| compound | space group | theory | stiffness matrix element C$_{44}$ [GPa] |
|---|---|---|---|
| Rh$_{4}$Ga$_{6}$Zn$_{3}$V$_{24}$Mg$_{5}$ | Pmmm | ML-r2SCAN | 68.2 |
| AlIn$_{2}$La | Cmcm | ML-r2SCAN | 40.0 |
| Co$_{2}$CdO$_{4}$ | Pmmn | ML-r2SCAN+U | 56.5 |
| Pd$_{2}$Ni$_{2}$TiZr$_{2}$As$_{4}$ | P-1 | ML-r2SCAN | 65.9 |
| HfNH | F-43m | ML-r2SCAN and PBEsol+U | 115.3 |
| W$_{6}$Ni$_{8}$V$_{12}$Al$_{11}$Y$_{2}$ | P-1 | ML-r2SCAN | 91.8 |
| Fe$_{9}$Ge$_{2}$C | Cc | ML-r2SCAN | 71.0 |
| Sc$_{4}$C$_{2}$SbBi | P-6m2 | ML-r2SCAN | 50.3 |
| AgY$_{2}$Ge$_{8}$ | P4/mmm | ML-r2SCAN | 23.2 |
| ScLa$_{2}$P$_{2}$ | P-6m2 | ML-r2SCAN+rVV10 | 39.4 |
| Mo$_{2}$La$_{3}$B$_{2}$N$_{3}$ | I4/mmm | ML-r2SCAN | 75.6 |
| VInTe$_{2}$O$_{7}$ | C2 | ML-r2SCAN+U | 29.0 |
| CaNiSiN | P4/nmm | ML-r2SCAN | 64.3 |
| Al$_{4}$Gd$_{3}$P$_{4}$S$_{2}$ | R-3 | ML-r2SCAN | 51.7 |
| Rb2KAlAs2 | Ibam | ML-r2SCAN+rVV10 | 8.5 |
| IrHfMg$_{2}$ | F-43m | ML-r2SCAN | 74.9 |
| Zr$_{2}$Se$_{3}$ | P2$_{1}$/m | ML-r2SCAN | 41.3 |
| CuTiCa | P4/nmm | ML-r2SCAN | 25.3 |
| Rb4TaAlCuIrPb9 | Cm | ML-r2SCAN | 12.4 |
| YRhPtZn | F-43m | ML-r2SCAN | 45.2 |
| Ga$_{9}$In$_{3}$SbAs$_{3}$S$_{12}$ | I4/mmm | ML-r2SCAN | 20.1 |
| Pd2RuZn2Cu2 | Cmm2 | ML-r2SCAN | 82.9 |
| Au$_{2}$Bi$_{3}$La$_{2}$ | C2/m | ML-r2SCAN | 31.7 |
| Au$_{8}$IrAl$_{2}$Zr$_{3}$Y$_{4}$ | P-3m1 | ML-r2SCAN | 33.8 |